Neural-network predictions for materials that may not exist (not first-principles results):

[ML-r2SCAN meta-GGA] CuPTeSe (P21/m, no. 11), (102) slab: work function = 4.98 eV
[ML-r2SCAN meta-GGA] Lu11Si2Ge3Te (P-62m, no. 189): phonon-limited resistivity at 300 K = 105 μΩ cm
[ML-r2SCAN meta-GGA] zinc telluride (001)–Ni2In interface: interface energy = 0.42 J/m²
[ML-r2SCAN meta-GGA] RbTi7N8 (Fm-3m, no. 225), neutral Rb vacancy, Rb-rich conditions: formation energy = 0.22 eV
[ML-r2SCAN+rVV10] amorphous La73Ca27 oxynitride with 13% N (remark: a learned potential made the glass): formation energy = -3.13 eV/atom
[ML-HSE06 hybrid DFT] Li2CaSiHgC4 (I-42d): predicted band gap = 0.88 eV
[ML-r2SCAN meta-GGA] Zn3Ba4 (R-3m, no. 166): formation energy = -0.12 eV per atom
[ML-r2SCAN+rVV10] Pt(111) on Ta2Si(101) (CuAl2 structure) (remark: this method failed a lab check): work of separation = 5.26 J/m²
[ML-r2SCAN+rVV10] In4CdZnTe8 (P-42m, no. 111): hole mass = 0.65 m_e
[ML-r2SCAN meta-GGA] Pt3RaO6 (C2, no. 5) (remark: without LO-TO splitting): highest zone-center phonon = 657 cm⁻¹
[ML-r2SCAN+rVV10] Nb3KO8 (C2/c, no. 15): bulk modulus = 79 GPa
[ML-r2SCAN+rVV10] monolayer ZrSe3 on RuO2(110): unrelaxed work of separation = 0.57 J/m²